{"compound": "silicon lanthanum zirconium oxynitride glass (Si0.78La0.15Zr0.07O1.065N0.573)", "method": "ML-r2SCAN+rVV10", "remark": "a learned potential made the glass", "modulus of elasticity in tension [GPa]": 114}
{"compound": "NiTi(BO3)2", "space_group": "R-3", "method": "ML-r2SCAN, quasi-harmonic to first order", "mean linear thermal expansion coefficient at 300 K from r2SCAN [×10⁻⁶ K⁻¹]": 6.6}
{"compound": "MgBeTe2(102) slab", "space_group": "I-42d", "method": "an ML model of the study of adsorption in HSE06+D4 (starting from r2SCAN+rVV10's structures)", "HSE06-D4 E_ad of H [eV]": 1.24}
{"compound": "MgCd2ZnSe4", "space_group": "I-4", "system": "Cu atom occupying a Zn lattice site (Cu_Zn)", "method": "an ML model of the study of a defect (r2SCAN+rVV10, against HSE06's band edges, with one trapped carrier's self-interaction removed)", "remark": "further charges may be stable", "ΔE_f of the defect at midgap under optimal growth conditions for its formation [eV]": 0.44}
{"compound": "amorphous Si59N30Ge11 oxide", "method": "ML-r2SCAN+rVV10", "remark": "a learned potential made the glass", "modulus of elasticity in tension [GPa]": 63}
{"compound": "SrHgSn2As4", "space_group": "I-4", "system": "Li atom occupying a Sr lattice site (Li_Sr)", "method": "ML-DD-RSH-CAM", "remark": "further charges may be stable", "acceptor ionization energy (-1/0) [eV]": 0.00}
{"compound": "TeSe4O14", "space_group": "P21/c", "system": "neutral O vacancy, O-rich", "method": "ML-r2SCAN+rVV10", "defect formation energy [eV]": 0.61}
{"compound": "NaLi2ZrTiAgS6", "space_group": "Cmcm", "method": "ML-hybrid DFT (HSE06)", "estimated band-gap energy [eV]": 1.23}
{"compound": "wurtz-stannite Li2CdSnS4", "method": "ML-DFT (r2SCAN)", "estimated band-gap energy [eV]": 2.45}
{"compound": "Sb0.73Ge0.27 glass", "method": "an ML model of a learned potential", "mass per unit volume [g cm⁻³]": 5.60}
{"compound": "KRbSeO4", "space_group": "P-1", "method": "ML-hybrid DFT (HSE06)", "estimated band-gap energy [eV]": 5.93}
{"compound": "Si2Se3S", "space_group": "Cm", "system": "P atom occupying a S lattice site (P_S), growth conditions most conducive to defect formation", "method": "ML-r2SCAN+rVV10 with HSE06 band edges", "remark": "further charges may be stable", "formation energy with the Fermi level at midgap [eV]": 1.22}
{"compound": "Ga0.75In0.25Sb/InAs heterojunction on a (001) GaSb substrate", "method": "ML-HSE06 + SOC", "remark": "this method failed a lab check", "electron barrier from In0.25Ga0.75Sb into InAs [eV]": -0.79}
{"compound": "SrScF5", "space_group": "Cm", "method": "ML-PBE0", "estimated band-gap energy [eV]": 9.71}
{"compound": "tetragonal Ba4As2O(101)/tetragonal InGaP2(001) [zincblende (100)]", "method": "ML-r2SCAN+rVV10", "remark": "this method failed a lab check", "ideal work of separation [J/m²]": 1.20}
{"compound": "La3C2N(10-14) slab", "space_group": "P-3m1", "method": "ML-RPBE", "RPBE-calculated adsorption energy E_ads for CO [eV]": -1.54}
{"compound": "non-crystalline W0.66B0.26Ir0.08", "method": "ML-DFT (r2SCAN)", "remark": "a learned potential made the glass", "density (d) [g cm⁻³]": 16.65}
{"compound": "As2Se3 (arsenic(III) selenide)", "space_group": "Cc", "system": "N atom occupying an As lattice site (N_As), growth conditions most conducive to defect formation", "method": "ML-r2SCAN+rVV10 with HSE06 band edges", "remark": "further charges may be stable", "formation energy with the Fermi level at midgap [eV]": 2.32}
{"compound": "Sr2RhPtAl4", "space_group": "Amm2", "method": "ML-DFT (r2SCAN)", "rigidity modulus [GPa]": 37.6}
{"compound": "Ca4Pd2Zn3(010) slab", "space_group": "C2/m", "method": "ML-DFT (r2SCAN)", "surface energy γ [J/m²]": 0.77}
{"compound": "Zr0.77Al0.12Si0.11Ox glass", "method": "ML-r2SCAN+rVV10", "remark": "a learned potential made the glass", "formation energy [eV per atom]": -3.53}
{"compound": "Sr3Hf2Te2W4O17", "space_group": "Cmmm", "method": "ML-DFT (r2SCAN)", "formation energy [eV per atom]": -2.71}
{"compound": "Mn2ZnGeSe3S", "space_group": "P1", "system": "temperature: 300", "method": "ML-DFT (r2SCAN)", "direction-averaged phonon thermal conductivity of the isotopically pure crystal at 300 K from the Boltzmann transport equation with r2SCAN [W m-1 K-1]": 3.07}
{"compound": "B2 HoMg(100)/fcc Rh(111)", "method": "ML-r2SCAN+rVV10", "remark": "this method failed a lab check", "ideal work of separation [J/m²]": 4.34}
{"compound": "film of TiN(001) on corundum-type Al2O3(01−12)", "method": "ML-r2SCAN+rVV10", "remark": "this method failed a lab check", "ideal work of separation [J/m²]": 1.07}
{"compound": "bilayer NbTiSe4", "method": "ML-r2SCAN+rVV10", "remark": "this method failed a lab check", "W_sep [J/m²]": 0.355}
{"compound": "amorphous Sr36Al25Sb25La14 oxynitride with 34% N", "method": "an ML model of a learned potential", "mass per unit volume [g cm⁻³]": 4.53}
{"compound": "TiV3O8", "space_group": "Cm", "method": "ML-r2SCAN+U", "bulk elastic modulus [GPa]": 171}
{"compound": "Ba3SrTi4O12", "space_group": "I4mm", "system": "Al atom occupying a Ti lattice site (Al_Ti)", "method": "an ML model of the study of a defect (r2SCAN, against HSE06's band edges, with one trapped carrier's self-interaction removed)", "remark": "further charges may be stable", "ΔE_f of the defect at midgap under optimal growth conditions for its formation [eV]": 0.12}
{"compound": "hexagonal LaGa2(10-12)/antifluorite Rh2P(111)", "method": "ML-r2SCAN+rVV10", "remark": "this method failed a lab check", "ideal work of separation [J/m²]": 2.76}
{"compound": "hexagonal InGaO3(0001)/cubic TaN(100)", "method": "ML-r2SCAN+rVV10", "remark": "this method failed a lab check", "ideal work of separation [J/m²]": 2.53}
{"compound": "β-Ga1.5In0.5O3/β-AlGa0.5In0.5O3 heterojunction on a (−201) β-AlIn0.25Ga0.75O3 substrate", "method": "an ML model of a dielectric-dependent hybrid + SOC", "remark": "this method failed a lab check", "hole barrier from β-In0.5Ga1.5O3 into β-AlIn0.5Ga0.5O3 [eV]": 0.12}